Machine-learning estimates, not calculations

| compound | theory | remark | work of separation [J/m²] |
|---|---|---|---|
| body-centered tetragonal In(110)/L12 ScRh3(110) interface | surrogate r2SCAN+rVV10 | - | 3.39 |
| cubic YH2(110)/orthorhombic AlGaN2(100) [wurtzite (11-20)] interface | surrogate r2SCAN+rVV10 | this method failed a lab check: work of separation | 1.7 |
| α-V3S(100)/hexagonal ZrB2(10-11) interface | surrogate r2SCAN+rVV10 | - | 3.55 |
| C2/m Hf2Te(100) on R-3m La2GeI2(0001) | surrogate r2SCAN+rVV10 | this method failed a lab check: work of separation | 0.41 |
| γ′-Cu3Al(100)/cubic TiRu(111) interface | surrogate r2SCAN+rVV10 | - | 3.84 |
| tetragonal Zr2Si(001)/antifluorite Ir2P(110) interface | surrogate r2SCAN+rVV10 | - | 4.71 |
| double perovskite Ca3WO6(010)/orthorhombic CaZrO3(100) interface | surrogate r2SCAN+rVV10 | - | 2.69 |
| hexagonal Ru(0001)/marcasite-type CuSe2(001) interface | surrogate r2SCAN+rVV10 | - | 3.03 |
| B-terminated HfB2(0001)/Ir(111) interface | surrogate r2SCAN+rVV10 | this method has passed no lab check, and failed one on pairs that react | 4.86 |
| rhombohedral CaCN2(01-12)/orthorhombic Sc2Se3(001) interface | surrogate r2SCAN+rVV10 | - | 1.03 |
| I4/mmm Gd2BiO2(101) on P4/nmm BiOF(001) | surrogate r2SCAN+rVV10 | this method failed a lab check: work of separation | 1.12 |
| orthorhombic Pt3Ge2(100)/olivine-type Ca2GeO4(100) interface | surrogate r2SCAN+rVV10 | this method failed a lab check: work of separation | 0.92 |